* Ca$_{5}$Ac$_{5}$As$_{3}$P$_{2}$Se$_{5}$ in P2$_{1}$/m: ML-r2SCAN and r2SCAN+rVV10 static dielectric constant κ 19.7
* MgMoTeO$_{6}$ in P2$_{1}$2$_{1}$2, Ni dopant on a Mg site, under the most favorable growth conditions for the defect: ML-r2SCAN+rVV10 with HSE06 band edges (remark: further charges may be stable) E$_{form}$ (E$_{F}$ at midgap) 0.22 eV
* In$_{0.25}$Al$_{0.125}$Ga$_{0.625}$As/InP heterojunction on a (001) GaAs substrate: ML-HSE06 + SOC (remark: this method failed a lab check) VBO (In$_{0.25}$Al$_{0.125}$Ga$_{0.625}$As relative to InP) 0.33 eV
* Ca$_{5}$RhZn$_{4}$ in P4/mmm: ML-r²SCAN estimated band-gap energy 0.00 eV
* CaSnO3/CaHfO3 on PrScO3(001): an ML model of a dielectric-dependent hybrid + SOC (remark: this method failed a lab check) CBO (CaHfO$_{3}$ relative to CaSnO$_{3}$) 2.32 eV
* amorphous Ta72Si14Y14 oxide: ML-r2SCAN with HSE06's shift (remark: a learned potential made the glass; this method failed a lab check) estimated optical band gap E$_{g}$ from the Tauc plot 4.82 eV
* Ni$_{5}$PtTe$_{12}$ in C2/m: ML-r²SCAN estimated band-gap energy 0.00 eV
* SrMg$_{9}$Pd$_{3}$ in C2/m: ML-r²SCAN E$_{form}$ -0.36 eV per atom
* LiZr2Se4 in Fd-3m, (100) surface: an ML model of the study of adsorption in HSE06+D4 (starting from r2SCAN+rVV10's structures) E$_{ads}$(H) from HSE06+D4 0.26 eV
* Y$_{2}$Te$_{5}$O$_{13}$ in C222$_{1}$: ML-r²SCAN average linear thermal expansion coefficient at room temperature 10.2 10⁻⁶/K
* GeSe in I4/mcm, (110) face: ML-r2SCAN+rVV10 ionisation energy 4.74 eV
* amorphous Ti64W28Ta8 oxide: ML-r2SCAN+rVV10 (remark: a learned potential made the glass) elastic modulus (E) 79 GPa